Values estimated by a neural network for possibly hypothetical materials (not simulated directly).

We ran ML-r2SCAN on Zr2PdAl4Ge2(0 0 1) [I4/mmm] and found that its electron work function is 3.70 eV.
We ran ML-LDA on Hf2AuBi4(1 1 1) [Cmcm] and found that its electron work function is 4.29 eV.
We ran ML-r2SCAN on Pu2MgN(3 1 2) [Cmcm] and found that its electron work function is 2.93 eV.
When BaCu6Sn2(1 1 3) [P4/mmm] is calculated with ML-r2SCAN, the electron work function is 3.73 eV.